* Ti₄CoIr₃(101) surface (No. 139): an ML model of the study of adsorption in HSE06+D4 (starting from r2SCAN's structures) F* adsorption energy ΔE_ads (hybrid DFT, HSE06+D4) -2.34 eV
* MgS/In₀.₄₃₇₅Ga₀.₅₆₂₅As₀.₇₅Sb₀.₂₅ heterostructure, coherently strained to (110)-oriented InP: ML-HSE06 + spin-orbit coupling (remark: this method failed a lab check) barrier height for holes going from the first layer to the second layer -2.42 eV
* Sr₃Al₃Si₂SbO₁₄ (No. 150), strontium-site vacancy: ML-DD-RSH-CAM (remark: further charges may be stable) acceptor level (0/−) above E_v 2.53 eV
* amorphous Al-Si-O-N (cation ratio Al:Si = 52:48, N/(N+O) = 0.37): ML-DFT (r2SCAN) (remark: a learned potential made the glass) E_form -2.26 eV/atom